Neural-network predictions for possibly hypothetical materials (not simulated directly)

ML-r²SCAN+rVV10 with HSE06 band edges predicts that the cubic NaBr (100)/tetragonal CuInS₂ (110) interface has a valence band discontinuity ΔEv (positive if higher in NaBr) of -2.15 eV.
ML-r²SCAN+rVV10 predicts that a (20-1)-oriented surface of monoclinic thallium scandium indium selenide (Tl₃Sc₂InSe₆) in #12 has a specific surface energy of 0.39 J m-2.
ML-r²SCAN+D4 gives orthorhombic La-Pd-Al compound LaPdAl₄ in #63 a predicted bandgap of 0.00 eV.
ML-GGA-PBEsol gives hexagonal zirconium lanthanum boride (Zr₂LaB₆) in #191 an electron-phonon resistivity at 300 K of 10.7 micro-ohm cm.
ML-r²SCAN predicts that tetragonal barium lead tin oxide (Ba₂PbSnO₆) in #87 has a predicted bandgap of 0.71 eV.
ML-r²SCAN+rVV10 predicts that C10H6O2S2 in P21/c has a hole effective mass of 4.5 mₑ.
ML-r²SCAN+rVV10 predicts that monoclinic In₇Fe₇GeTe₈S₇(010) surface in #9 has a specific surface energy of 0.48 J m-2.
ML-r²SCAN+rVV10 gives orthorhombic CH₆ClN₂NaS₂ in #31 a hole effective mass of 4.5 mₑ.
ML-r²SCAN predicts that monoclinic K₂ZnP₄O₁₂ in #9 has a heat of formation of -2.35 eV atom⁻¹.
ML-r²SCAN, quasi-harmonic to first order predicts that triclinic BaSrPrNbO₆ in #2 has a mean linear thermal expansion coefficient at 300 K from r2SCAN of 9.0 ppm/°C.
ML-r²SCAN predicts that tetragonal Mn-Li-Ga compound Mn₄LiGa₅(105) surface in #123 has a work function Φ of 4.30 eV.
ML-r²SCAN+rVV10 gives tetragonal Pd₄S (100) on a monoclinic Ba₃As₁₄ (010) substrate (remark: this method failed a lab check) a work of separation of 2.38 J m-2.
ML-r²SCAN+rVV10 predicts that a V_K× center in tetragonal potassium iridium boride (KIr₂B₂) in #139 (μ_K at the K-rich limit) has a defect formation energy of 1.82 eV.
ML-r²SCAN+rVV10 gives hexagonal Cr₂AlC (0001) on a cubic Ni (111) substrate (remark: this method failed a lab check) a work of separation of 5.36 J m-2.
ML-r²SCAN with hybrid band edges gives a GaSb channel with an a-Ti₀.₈Mg₀.₂O₁.₈ dielectric (remark: a learned potential made the glass; this method failed a lab check) a CBO (Ti₀.₈Mg₀.₂O₁.₈ relative to GaSb) of 0.96 eV.
ML-r²SCAN gives Ni2PtSn6 in P-31m an intraband plasma frequency of 4.97 eV.
ML-HSE06 with spin–orbit coupling predicts that In0.3125Ga0.6875As/GaAs0.4375Sb0.5625 on GaAs(001) (remark: this method failed a lab check) has a valence band discontinuity ΔEv (positive if higher in In₀.₃₁₂₅Ga₀.₆₈₇₅As) of -0.59 eV.
ML-r²SCAN+rVV10 with HSE06 band edges gives the cubic Xe (100)/Zn₃As₂ (10-11) [P-3m1] interface a valence band discontinuity ΔEv (positive if higher in Xe) of -4.00 eV.
ML-r²SCAN+rVV10 predicts that trigonal GeO₂ (10-11) on a rhombohedral B (01-12) substrate (remark: this method failed a lab check) has a work of separation of 3.26 J m-2.
ML-r²SCAN gives monoclinic K₂BeSiS₄ in #5 an average electron effective mass of 0.81 mₑ.
ML-r²SCAN predicts that amorphous Sb48Te52 (remark: a learned potential made the glass) has a zero-frequency dielectric constant of 41.8.
ML-r²SCAN gives a-SiO₂ covered by PbMn (remark: a learned potential made the glass; this method failed a lab check) an EWF of 4.07 eV.
ML-r²SCAN predicts that a-ZrO₂ covered by HfLa (remark: a learned potential made the glass; this method failed a lab check) has an EWF of 3.58 eV.
ML-r²SCAN gives amorphous Sb71Ta29 oxide (remark: a learned potential made the glass) a formation energy per atom (ΔEf) of -2.05 eV atom⁻¹.